ML estimates

According to ML-r2SCAN+rVV10, BaYScTe4 [Pnma] has a lattice contribution to the thermal conductivity at 300 K (directional average, single isotope per element, r2SCAN + BTE) of 1.44 W/(m K).